Estimates for ideal, clean interfaces

estimated r2SCAN+rVV10 predicts that columbite CaNb2O6(100) on tetragonal ZnF2(100) has a work per unit area to separate the interface into two free surfaces of 0.7 J/m2.
estimated r2SCAN+rVV10 predicts that trigonal Ti6O(0001) on fcc Co(111) has a work per unit area to separate the interface into two free surfaces of 5.2 J/m2.
estimated r2SCAN+rVV10 predicts that P63/mmc Ru2B3(10-11) on Fd-3m ZnCr2O4(100) (remark: this method failed a lab check: work of separation) has a work per unit area to separate the interface into two free surfaces of 2.7 J/m2.
estimated r2SCAN+rVV10 predicts that F-43m InP(110) on R-3m Bi2GeTe4(0001) has a work per unit area to separate the interface into two free surfaces of 0.2 J/m2.
estimated r2SCAN+rVV10 predicts that Pm-3m NiAl(110) on P21/c Ca3WO6(10-1) (remark: this method failed a lab check: work of separation) has a work per unit area to separate the interface into two free surfaces of 1.4 J/m2.
estimated r2SCAN+rVV10 predicts that cubic Si(100) on cubic CdF2(111) has a work per unit area to separate the interface into two free surfaces of 1.3 J/m2.
estimated r2SCAN+rVV10 gives hexagonal ZrNi3(0001) on C15 PrMg2(100) a work per unit area to separate the interface into two free surfaces of 2.9 J/m2.
estimated r2SCAN+rVV10 predicts that bcc Mo(111) on cubic ScPt3(100) has a work per unit area to separate the interface into two free surfaces of 4.5 J/m2.
estimated r2SCAN+rVV10 predicts that cubic TiRu(110) on tetragonal MoO2(100) has a work per unit area to separate the interface into two free surfaces of 3.2 J/m2.
estimated r2SCAN+rVV10 gives fcc Pd(100) on cuprite Cu2O(111) (remark: this method failed a lab check: work of separation) a work per unit area to separate the interface into two free surfaces of 2.2 J/m2.
estimated r2SCAN+rVV10 predicts that monoclinic In2Ge2O7(010) on orthorhombic Ag3PS4(010) has a work per unit area to separate the interface into two free surfaces of 0.6 J/m2.
estimated r2SCAN+rVV10 gives monoclinic CuAl(001) on cubic SrF2(111) (remark: this method failed a lab check: work of separation) a work per unit area to separate the interface into two free surfaces of 0.6 J/m2.
estimated r2SCAN+rVV10 gives fcc Pb(100) on tetragonal TiH2(101) a work per unit area to separate the interface into two free surfaces of 1 J/m2.
estimated r2SCAN+rVV10 predicts that tetragonal MgH2(110) on tetragonal PbF4(001) has a work per unit area to separate the interface into two free surfaces of 3.7 J/m2.
estimated r2SCAN+rVV10 gives zinc-blende ZnTe(110) on rhombohedral RbSmSe2(10-14) a work per unit area to separate the interface into two free surfaces of 0.4 J/m2.
estimated r2SCAN+rVV10 gives cubic ZrB12(100) on monoclinic Ta6S(10-1) a work per unit area to separate the interface into two free surfaces of 4.4 J/m2.
estimated r2SCAN+rVV10 predicts that C40 TaGe2(0001) on Heusler Co2MnSn(100) has a work per unit area to separate the interface into two free surfaces of 3.9 J/m2.
estimated r2SCAN+rVV10 predicts that hexagonal MoN(10-10) on orthorhombic InGaN2(100) [wurtzite (11-20)] (remark: this method failed a lab check: work of separation) has a work per unit area to separate the interface into two free surfaces of 2.5 J/m2.
estimated r2SCAN+rVV10 gives Ca(111) on a Sc2Si2O7(110) (thortveitite structure) substrate (remark: this method failed a lab check: a work of adhesion's change between two substrates) a reversible work per unit area to separate the interface into two free surfaces of 1.1 J/m2.
estimated r2SCAN+rVV10 gives Zn(0001) on a Li-ended LiAlO2(101) (γ-LiAlO2 structure) substrate (remark: this method failed a lab check: a work of adhesion's change between two substrates) a reversible work per unit area to separate the interface into two free surfaces of 0.6 J/m2.
estimated r2SCAN+rVV10 gives Fm-3m SnF3(100) on F-43m LuNiSb(100) a work per unit area to separate the interface into two free surfaces of 1 J/m2.
estimated r2SCAN+rVV10 predicts that P63/mmc Ti3Al(0001) on R-3c AlF3(0001) (remark: this method failed a lab check: work of separation) has a work per unit area to separate the interface into two free surfaces of 1.7 J/m2.
estimated r2SCAN+rVV10 gives F-43m AlAs(110) on R-3m NaYS2(0001) a work per unit area to separate the interface into two free surfaces of 0.3 J/m2.
estimated r2SCAN+rVV10 predicts that trigonal Pd3P2S8(0001) on xenotime TbPO4(100) has a work per unit area to separate the interface into two free surfaces of 0.2 J/m2.
estimated r2SCAN+rVV10 gives Pm-3m YPt3(110) on C2/m BiSe2(100) (remark: this method failed a lab check: work of separation) a work per unit area to separate the interface into two free surfaces of 2.6 J/m2.
estimated r2SCAN+rVV10 predicts that P63/mmc AuSn(0001) on P63/mmc V2AlC(0001) has a work per unit area to separate the interface into two free surfaces of 3.2 J/m2.
estimated r2SCAN+rVV10 predicts that P63/mmc Ti2GaN(0001) on P63/mmc Lu(10-10) has a work per unit area to separate the interface into two free surfaces of 3.4 J/m2.
estimated r2SCAN+rVV10 predicts that cubic NaCl(100) on cubic NaF(100) has a work per unit area to separate the interface into two free surfaces of 0.2 J/m2.
estimated r2SCAN+rVV10 predicts that α-V3S(110) on tetragonal V5Si3(100) has a work per unit area to separate the interface into two free surfaces of 4.4 J/m2.
estimated r2SCAN+rVV10 gives trigonal La2O2S(0001) on rhombohedral Ge4As2Te7(0001) a work per unit area to separate the interface into two free surfaces of 0.5 J/m2.
estimated r2SCAN+rVV10 gives Al3Sc(111) on a BiOCl(001) (matlockite structure) substrate (remark: this method failed a lab check: a work of adhesion's change between two substrates) a reversible work per unit area to separate the interface into two free surfaces of 0.4 J/m2.
estimated r2SCAN+rVV10 gives P21/m Ir4Si5(001) on P4/nmm ZrSiSe(001) a work per unit area to separate the interface into two free surfaces of 0.8 J/m2.